Within ML-r2SCAN+rVV10 shifted to the HSE06 gap, Na2MgSn2S6 [P1] is found to have an E_onset (direct absorption, α = 1/μm) of 3.20 eV.
Within ML-r2SCAN shifted to the HSE06 gap, Mg2USbO8 [Cmmm] is found to have an E_onset (direct absorption, α = 1/μm) of 3.46 eV.
CaVO₂Br [#12] was studied in ML-r2SCAN+U shifted to the HSE06 gap, where its E_onset (direct absorption, α = 1/μm) equals 3.26 eV.
Al₂(TeO₄)₃ [#148] was studied in ML-r2SCAN shifted to the HSE06 gap, where its E_onset (direct absorption, α = 1/μm) equals 4.56 eV.